Machine-learning estimates, not calculations

Formula, Symmetry, Case, Functional, Pair binding energy (positive if bound) for neutral defects [eV]
zinc-blende cadmium(II) telluride, No. 216, fluorine–tellurium defect pair (F_Te–Te_i), ML-predicted hybrid DFT (HSE06), 1.04